Approximate values from a learned model for real and hypothetical materials (not calculations):

Mg2Te5B2P (P4/mbm) by ML-r²SCAN => unscreened plasma energy of free electrons 3.31 eV
Ba3Os4Ge4 (I-43m, no. 217) by ML-r²SCAN => unscreened plasma energy of free electrons 2.01 eV
La2NiAg (Fm-3m, no. 225) by ML-r²SCAN => unscreened plasma energy of free electrons 4.79 eV
CaNiCuAl2 (I-4m2, no. 119) by ML-r²SCAN => unscreened plasma energy of free electrons 5.87 eV
Ba2Sc2NiGe4Rh (I-4m2) by ML-r²SCAN => unscreened plasma energy of free electrons 2.75 eV
Cu4Bi2PdPt16 (P4_2/nnm, no. 134) by ML-r²SCAN => unscreened plasma energy of free electrons 3.67 eV
Y4Hf2Zr2B3N3 (C2/m, no. 12) by ML-r²SCAN => unscreened plasma energy of free electrons 2.65 eV
Nb4Ga2ZrN (P-3m1) by ML-r²SCAN => unscreened plasma energy of free electrons 3.34 eV
MgZn10Si2 (Fmmm, no. 69) by ML-r²SCAN => unscreened plasma energy of free electrons 5.97 eV
Mg4IrFe3 (P4/mmm, no. 123) by ML-r²SCAN => unscreened plasma energy of free electrons 3.99 eV
Mg3Cu4In (I-4) by ML-r²SCAN => unscreened plasma energy of free electrons 6.89 eV
Sc3PdFe3Sn2 (Pmmn, no. 59) by ML-r²SCAN => unscreened plasma energy of free electrons 2.45 eV